Estimates for ideal, clean interfaces

According to ML-estimated r2SCAN+rVV10, gallium arsenide (100) on top of lanthanum chromite (001) has a work of separation of 1.1 J/m².
At the ML-estimated r2SCAN+rVV10 level, palladium monosilicide (101) on top of niobium digermanide (10-11) shows a work of separation of 2.4 J/m².
According to ML-estimated r2SCAN+rVV10, potassium(110) deposited on O-terminated PtCoO2(0001) (delafossite type) (remark: this method has passed no lab check, and failed one on pairs that react) has a work of separation of 2.7 J/m².
At the ML-estimated r2SCAN+rVV10 level, R-3m TlSbTe2(01-12) on I4/mmm BaO2(001) shows a work of separation of 0.3 J/m².